Surrogate-model predictions for materials that may not exist (not simulated directly).

AuCsGeS4 (P4_2/mnm), (110) surface
functional: ML-DFT (r2SCAN)
surface energy: 0.11 J/m2

MgBa2B6O12 (R-3), (10-11) surface
functional: ML-DFT (r2SCAN)
surface energy: 0.58 J/m2